Machine-learning estimates for possibly hypothetical materials.

Task: estimate the ML-r²SCAN+rVV10 with HSE06 band edges result for Y(0001)/ML HfSe₂ (remark: this method failed a lab check).
Answer: n-type SBH 0.2 eV

Q: What does ML-r²SCAN+rVV10 with HSE06 band edges give for a P2₁/c Ag₂SiS₃(101̄)/P4̄m2 InGaP₂(100) [zincblende (110)] junction?
A: The VBO (Ag₂SiS₃ − InGaP₂) is -0.7 eV.

Q: What does ML-DFT-r2SCAN give for monoclinic CdRhY (P2₁/c, #14)?
A: The incompressibility is 88 GPa.

Task: estimate the ML-r²SCAN+U result for triclinic Zr₂NiO₅ (P1̄, #2).
Answer: incompressibility 169 GPa

Task: estimate the ML-DFT-r2SCAN result for the (1 1 0) surface of tetragonal InNiS₂ (I4̄2d, #122).
Answer: surface energy γ 0.5 J m⁻²

Task: estimate the ML-r²SCAN+rVV10 result for C15H17AuBrN5 (P-1).
Answer: m_h 7 m_0

Task: estimate the ML-DFT-HSE06 result for trigonal MgCuNaF₆ (P312, #149).
Answer: estimated band gap 4.2 eV

Q: What does ML-DFT-HSE06 give for rhombohedral Hf₄GeSe₉ (R3̄m, #166)?
A: The estimated band gap is 1.1 eV.

Task: estimate the ML-DFT-HSE06 result for trigonal Sr₂CaAs₂ (P3̄m1, #164).
Answer: high-frequency dielectric constant 6.9

Task: estimate the ML-r²SCAN+rVV10 result for a-La₀.₇₅Sr₀.₂₅O₁.₃₈ (remark: a learned potential made the glass).
Answer: mass density (ρ) 5.7 g cm⁻³

Q: What does ML-DFT-r2SCAN give for a-Fe₀.₅₉Ge₀.₃₇Si₀.₀₄ (remark: a learned potential made the glass)?
A: The mass density (ρ) is 7.4 g cm⁻³.

Q: What does ML-DFT-r2SCAN give for hexagonal PtCoZr (P6̄2c, #190)?
A: The shear elastic modulus is 68 GPa.

Task: estimate the ML-r²SCAN+rVV10 with HSE06 band edges result for P42/mnm MnF2(110) on Pnnm In4Te3(010).
Answer: VBO (MnF₂ − In₄Te₃) -2.6 eV

Q: What does ML-DFT-r2SCAN give for monoclinic AlBaSi₅O₂C₇ (C2/m, #12) (remark: without LO-TO splitting)?
A: The ω_max(Γ) is 1184 1/cm.

Q: What does an ML model of a dielectric-dependent hybrid + spin-orbit coupling give for the KNbO₃/PbZrO₃ heterojunction (substrate: PrScO₃(001)) (remark: this method failed a lab check)?
A: The VBO (KNbO₃ − PbZrO₃) is -0.7 eV.

Task: estimate the ML-DFT-r2SCAN result for rhombohedral FeCd₂Sb₇O₁₆ (R3̄m, #166).
Answer: incompressibility 84 GPa